# Approximate values from a learned model for materials that may not exist (not first-principles results)

ML-HSE06 hybrid DFT gives BaSr10ZrSe5S8 (#173) an estimated band-gap energy of 2.88 eV.
ML-DD-RSH-CAM with spin-orbit coupling gives ZnSiAg2SeO3 (#10) an estimated band-gap energy of 2.57 eV.
ML-HSE06 hybrid DFT gives InAsTe3 (P21/m) an estimated band-gap energy of 0.18 eV.
ML-HSE06 hybrid DFT predicts that YMnInO5 (#55) has an estimated band-gap energy of 3.28 eV.
ML-HSE06 hybrid DFT gives C21H15NS2 (#2) an estimated band-gap energy of 2.76 eV.
ML-HSE06 hybrid DFT gives EuRuAgH6 (#216) an estimated band-gap energy of 1.12 eV.
ML-HSE06 hybrid DFT gives RbPHSe3 (P63mc) an estimated band-gap energy of 2.13 eV.
ML-HSE06 hybrid DFT predicts that MgRhZn4 (F-43m) has an estimated band-gap energy of 0.00 eV.
ML-G0W0 with spin-orbit coupling gives K3(B12H12)Br (#166) an estimated band-gap energy of 7.70 eV.
ML-HSE06 hybrid DFT gives Sc7PdBi7BrO32 (P1) an estimated band-gap energy of 1.66 eV.
ML-HSE06 with spin-orbit coupling gives RbGaGeAs4 (#62) an estimated band-gap energy of 1.16 eV.
ML-G0W0 with spin-orbit coupling predicts that SrSe2 (#166) has an estimated band-gap energy of 2.04 eV.
ML-HSE06 hybrid DFT gives RbLiSrZrF8 (#5) an estimated band-gap energy of 8.73 eV.
ML-HSE06 hybrid DFT gives Cs3SrBiZrSe3 (#19) an estimated band-gap energy of 2.07 eV.
ML-HSE06 hybrid DFT predicts that La3Te2At3S5 (R-3m) has an estimated band-gap energy of 1.37 eV.
ML-DD-r²SCANH with spin-orbit coupling gives TaCd2GeTe4Au3S4 (#111) an estimated band-gap energy of 0.91 eV.
ML-DD-RSH-CAM with spin-orbit coupling predicts that La3Y5B2O15 (#44) has an estimated band-gap energy of 6.52 eV.
ML-DD-RSH-CAM with spin-orbit coupling predicts that SnCd2F6 (#160) has an estimated band-gap energy of 5.70 eV.
ML-HSE06+D3 predicts that Sb2O3 (#2) has an estimated band-gap energy of 3.41 eV.
ML-HSE06 hybrid DFT predicts that La6MnSb15 (Imm2) has an estimated band-gap energy of 0.00 eV.
ML-DD-RSH-CAM with spin-orbit coupling predicts that La4O4S3 (#38) has an estimated band-gap energy of 3.99 eV.
ML-HSE06 hybrid DFT predicts that In4Ag3F15 (Im-3) has an estimated band-gap energy of 3.05 eV.
ML-HSE06 hybrid DFT gives K14MnSe9 (P-3m1) an estimated band-gap energy of 0.95 eV.
ML-DD-r²SCANH with spin-orbit coupling gives Ag2HgBr4 (I-42m) an estimated band-gap energy of 2.94 eV.
ML-HSE06 hybrid DFT predicts that Ba3HfMn3CoO13 (Cm) has an estimated band-gap energy of 2.88 eV.
ML-HSE06 hybrid DFT gives C20H24Cl4N2O4Pd (P-1) an estimated band-gap energy of 3.32 eV.
ML-HSE06 hybrid DFT gives Sc6Mn2SeS3 (#12) an estimated band-gap energy of 0.00 eV.
ML-HSE06 hybrid DFT gives Mg4MnO5 (#156) an estimated band-gap energy of 2.91 eV.
ML-HSE06 hybrid DFT predicts that PdZrF8 (#31) has an estimated band-gap energy of 3.15 eV.
ML-HSE06 hybrid DFT predicts that C16H32Nb2Co4 (#2) has an estimated band-gap energy of 2.03 eV.
ML-HSE06 hybrid DFT gives C5H8N2 (#3) an estimated band-gap energy of 5.22 eV.
ML-HSEsol predicts that BiSn26Te27 (#225) has an estimated band-gap energy of 0.00 eV.